Approximate values from a learned model for known or invented materials (not simulated directly):

Task: estimate the ML-r2SCAN result for the (100) facet of tetragonal AgNi$_4$ in I4/m.
Answer: electron work function 4.36 eV

Task: estimate the ML-r²SCAN+rVV10 result for tetragonal TaMoN(001) with a cubic potassium oxide (111) overlayer (remark: this method failed a lab check).
Answer: separation work 0.41 J m⁻²

Task: estimate the ML-r²SCAN+rVV10 result for P-43n Ag3PO4(110) on P63mc AlN(0001)A (remark: this method failed a lab check).
Answer: separation work 2.75 J m⁻²

Q: What does ML-r2SCAN give for MnRu/a-HfO$_2$, with 7 O/nm² at the interface (remark: a learned potential made the glass)?
A: The work of adhesion W$_{ad}$ for rigid separation is 2.36 J m⁻².

Task: estimate the ML-DD-RSH-CAM result for an In self-interstitial in tetragonal In$_2$TeS$_2$ in I4$_1$md (remark: further charges may be stable).
Answer: (+1/0) CTL above the VBM 2.86 eV

Task: estimate the ML-r²SCAN+rVV10 with HSE06 band edges result for gold(111) bonded to lithium phosphate (110).
Answer: Schottky barrier height for electrons 5.44 eV

Task: estimate the ML-r²SCAN+rVV10 result for amorphous SiO$_2$–SrO–K$_2$O–P$_2$O$_5$ (55.5 mol% SiO$_2$, 39.8 mol% SrO, 3.1 mol% K$_2$O, 1.6 mol% P$_2$O$_5$) (remark: a learned potential made the glass).
Answer: E$_{form}$ -3.12 eV/atom

Task: estimate the ML model of the study of a defect (r²SCAN, against HSE06's band edges) result for interstitial H in tetragonal indium vanadate (InVO$_4$) in I4$_1$/a (remark: further charges may be stable).
Answer: mid-gap defect formation energy in the most favourable chemical-potential limit -0.05 eV

Task: estimate the ML-r2SCAN result for amorphous SnO$_2$–WO$_3$–In$_2$O$_3$ (66.7 mol% SnO$_2$, 27.5 mol% WO$_3$, 5.8 mol% In$_2$O$_3$) (remark: a learned potential made the glass).
Answer: ε$_s$ 14.1

Q: What does ML-r2SCAN give for the TiPdGe/boron phosphide (110) contact?
A: The interfacial energy γ is 1.50 J m⁻².

Task: estimate the ML-r2SCAN result for the Mo_B–B_Mo double antisite in orthorhombic Mo$_2$TaB$_4$ in Immm (charge: 0).
Answer: antisite pair formation energy (nearby sites) 5.32 eV

Q: What does ML-r2SCAN give for SiO$_2$/HfO$_2$ (amorphous, oxide dipole layer with Pr/Ca = 75/25) (remark: a learned potential made the glass; this method failed a lab check; the HfO2 is largely crystalline)?
A: The gate threshold voltage shift is -0.716 V.

Task: estimate the ML-HSE06+D3 result for orthorhombic BaSiSe$_3$ in Pnma.
Answer: enthalpy of formation -1.30 eV/atom

Q: What does ML-HSE06 give for La vacancy in La2AlCrS6 in P21/c (remark: further charges may be stable)?
A: The (0/−1) CTL above the VBM is 0.48 eV.

Q: What does ML-r²SCAN+rVV10 with HSE06 band edges give for monolayer ZrNCl on TaN(110) (remark: this method failed a lab check)?
A: The Schottky barrier height for electrons is -0.21 eV.

Q: What does ML-r²SCAN+rVV10 give for platinum(111) bonded to platinum silicide (011) (remark: this method failed a lab check)?
A: The ideal work of separation (W$_{sep}$) is 3.62 J m⁻².

Q: What does ML-HSE06 give for tetragonal TiGaAsO$_6$ in P4$_2$nm?
A: The high-frequency dielectric constant is 4.64.

Q: What does ML-r2SCAN give for tetragonal Ta$_3$LiN$_4$ in I4/mmm?
A: The bulk resistivity at room temperature is 29.9 micro-ohm cm.

Task: estimate the ML-r²SCAN+rVV10 result for amorphous HfO$_2$–Lu$_2$O$_3$–Al$_2$O$_3$ (83.7 mol% HfO$_2$, 9.9 mol% Lu$_2$O$_3$, 6.4 mol% Al$_2$O$_3$) (remark: a learned potential made the glass).
Answer: elastic modulus (E) 145 GPa

Task: estimate the ML-r2SCAN result for the (301) facet of tetragonal WGaNbTa$_2$ in P4/mbm.
Answer: electron work function 4.08 eV

Task: estimate the ML-r2SCAN result for monoclinic ZnAu$_4$Ca in C2/m.
Answer: Drude plasma energy ħΩ_p 5.73 eV

Q: What does ML-r2SCAN give for orthorhombic V$_6$Sr$_5$O$_{18}$ in Cmmm?
A: The Drude plasma energy ħΩ_p is 2.12 eV.

Q: What does ML-r2SCAN give for the (101) facet of orthorhombic CoNiRh in Imma?
A: The surface energy σ is 2.31 J m⁻².

Q: What does ML-r²SCAN+rVV10 give for the (110) surface of Sn2SiO6 in P42/mnm?
A: The surface energy σ is 1.37 J m⁻².

Task: estimate the ML-r2SCAN result for a neutral Y vacancy in rhombohedral AuRh$_4$AgY$_{10}$ in R$\bar{3}$ (Y-rich conditions).
Answer: E$_{form}$ 1.72 eV

Q: What does ML-r2SCAN give for amorphous Fe49Co31B10Si10 (remark: a learned potential made the glass)?
A: The E$_{form}$ is -0.02 eV/atom.

Task: estimate the ML-r²SCAN+rVV10 result for amorphous C55Si29N16 at 2.909 g/cm³ (remark: a learned potential made the glass).
Answer: E$_{form}$ 0.09 eV/atom

Task: estimate the ML-r2SCAN result for orthorhombic PdNi$_3$Cr$_3$ in Cmmm.
Answer: Drude plasma energy ħΩ_p 2.74 eV

Task: estimate the ML-PBE0 result for NdTaO4 in P21/c (remark: 4f levels left out).
Answer: predicted E$_g$ 5.99 eV

Task: estimate the ML-r2SCAN result for the (114) surface of BaTiBi in I4/mmm.
Answer: electron work function 2.81 eV

Task: estimate the ML-r2SCAN result for Si and Pd on each other's sites in Lu3Pd4Si4 in Immm (charge: 0).
Answer: antisite pair formation energy (nearby sites) 1.17 eV

Q: What does ML-r2SCAN give for largely disordered Au$_3$Mo/a-Al$_2$O$_3$ (remark: a learned potential made the glass; this method failed a lab check)?
A: The effective work function of the metal on the dielectric is 4.82 eV.